ML estimates for possibly hypothetical materials.

Crystal & Symmetry & Method & Remark & Result \\
\hline
orthorhombic lithium bismuth selenide Li$_{7}$BiSe$_{2}$ & Ibam, No. 72 & ML-r2SCAN meta-GGA & - & lattice contribution to the thermal conductivity at 300 K (directional average, single isotope per element, r2SCAN + BTE) 2.0 W/(m·K) \\
GaSb/In$_{0.1875}$Al$_{0.8125}$As$_{0.1875}$Sb$_{0.8125}$, coherently strained to (001)-oriented AlAs & - & ML-HSE06 + spin-orbit coupling & this method failed a lab check & band offset VBM(first layer) − VBM(second layer) 0.5 eV \\
amorphous Al56Si44 oxynitride with 19% N & - & an ML model of a learned potential & - & density 2.7 g cm⁻³ \\
monoclinic SrLaZnTaO$_{6}$(010) surface & Pc, No. 7 & ML-r2SCAN meta-GGA & - & E$_{vac}$ − E$_{VBM}$ 6.1 eV \\